{"compound": "monoclinic Sc4Te5", "space_group": "C2/m", "method": "ML-r²SCAN", "intrinsic resistivity at 300 K [μΩ·cm]": 53}
{"compound": "orthorhombic UPtSi", "space_group": "Pnma", "method": "ML-r²SCAN", "intrinsic resistivity at 300 K [μΩ·cm]": 147}
{"compound": "orthorhombic ScTi2VSi8", "space_group": "Fmmm", "method": "ML-r²SCAN", "intrinsic resistivity at 300 K [μΩ·cm]": 22.7}
{"compound": "tetragonal YHfRu2", "space_group": "P4/mmm", "method": "ML-r²SCAN", "intrinsic resistivity at 300 K [μΩ·cm]": 4.9}
{"compound": "tetragonal WZn2Ga", "space_group": "P4/mmm", "method": "ML-PBEsol + SOC", "intrinsic resistivity at 300 K [μΩ·cm]": 12.4}
{"compound": "LiIrAl2", "space_group": "Fm-3m", "method": "ML-r²SCAN", "intrinsic resistivity at 300 K [μΩ·cm]": 9.4}
{"compound": "orthorhombic Cr8Cu3Ag3Te16", "space_group": "Imm2", "method": "ML-PBEsol", "intrinsic resistivity at 300 K [μΩ·cm]": 91}
{"compound": "Co3Bi2Ru", "space_group": "Cmc21", "method": "ML-PBEsol + SOC", "intrinsic resistivity at 300 K [μΩ·cm]": 93}
{"compound": "Sc6CN5", "space_group": "P1", "method": "ML-r²SCAN", "intrinsic resistivity at 300 K [μΩ·cm]": 36.9}
{"compound": "ErNiGa4", "space_group": "Cmcm", "method": "ML-r²SCAN", "intrinsic resistivity at 300 K [μΩ·cm]": 21.7}
{"compound": "tetragonal TiRh2Zn3", "space_group": "P4/mmm", "method": "ML-r²SCAN", "intrinsic resistivity at 300 K [μΩ·cm]": 18.5}
{"compound": "tetragonal LaPtSb2", "space_group": "P4/nmm", "method": "ML-PBEsol + SOC", "intrinsic resistivity at 300 K [μΩ·cm]": 89}